Rough figures, taken from calculations and perturbed at random.

We consider S on O's site next to interstitial H in beta-Ga2O3 (C2/m) (remark: at or just beyond a band edge in HSE06), for which the approximate HSE06 transition level below conduction band (+1/-1) is about -0.65 eV.
The approximate r²SCAN+rVV10 with HSE06 band edges hole barrier from the lower sheet into the upper for a bilayer with BiOI on top of WS2 (remark: this method failed a lab check: barrier for holes) is 1.34 eV.
The entry for a bilayer with GaS on top of MgAl2S4 (remark: this method failed a lab check: barrier for holes) records the approximate r²SCAN+rVV10 with HSE06 band edges hole barrier from the lower sheet into the upper as 0.68 eV.
Method: approximate r2SCAN; property: segregation energy (from the interior of AlAs); structure: N in place of As at the interface of AlAs on GaAs(001) (1.56×10¹⁴ per cm²); value: 0.0 eV.
According to approximate PBE0, the binding energy (positive if they attract) (Si_Zn(+2) + v_O(+2) → Si_Zn–v_O(+4)) for the Si(Zn)-v(O) associate in wurtzite OZn (remark: Si_Zn–v_O(+4) may not be converged) equals about -1.82 eV.
Within the approximate HSE06 with spin–orbit coupling approximation, the shift of the electron barrier for interstitial Sn in the amorphous film of an a-Ti0.50Si0.50/Si contact (site 2, 1 Ti and 6 Si neighbors, sample 4) takes the value 0.3 eV.
The approximate r²SCAN+rVV10 with HSE06 band edges value of the valence offset (film less substrate) for ZrSe3(001)/cubic LaAlO3(110) is about 1.74 eV.
Checked the approximate r²SCAN (Ansatz, relaxing) segregation energy per defect for the Ir Σ7(123) GB with Cl substituted at its most crowded site and got -1.89 eV.
In this work, the segregation energy per defect for Mo Σ11(332) GB + O_Mo (loose site) + S_Mo (tight site) at the approximate HSE06 (Ansatz, on a learned potential's structure, coarse mesh) level is -1.45 eV.
[approximate HSE06 with spin–orbit coupling] The electron barrier from the first layer into the second for the GaAs–Al0.5625Ga0.4375P0.6875Sb0.3125 heterointerface grown on GaAs(001) is about 0.3 eV.
If approximate HSE06 is used for the C(As)-Si(As) associate in zinc-blende AsGa, the resulting binding energy (positive if they attract) (between neutral defects) is about -0.30 eV.
For the electron barrier for the Ga2AsSb(110)/LaPt2 interface (remark: this method failed its lab check), the approximate r²SCAN with HSE06 band edges value is about 0.3 eV.
Within the approximate r2SCAN approximation, the activation energy of diffusion for the Zr–vacancy pair moving on the Ti sublattice in Ti (P63/mmc, hcp) takes the value 3.00 eV.
We consider Cl as an interstitial at the interface of Si0.5Ge0.5 on Ge(001) (1.55×10¹⁴ per cm²) (remark: the alloy is an ordered stand-in), for which the approximate r2SCAN segregation energy (from the interior of Si0.5Ge0.5) is about -0.01 eV.
In this work, the binding energy (positive if they attract) (F_O(-1) + Zr_Al(-1) + e⁻ → F_O–Zr_Al(-3)) for the F(O)-Zr(Al) associate in corundum (Al2O3) (remark: some electrons of F_O–Zr_Al(-3) may be the host's own) at the approximate HSE06 level is about 3.05 eV.
With approximate HSE06, the transition level above valence band (0/-1) for the Mn(Ga)-N(i) associate in wurtzite GaN is about 2.05 eV.
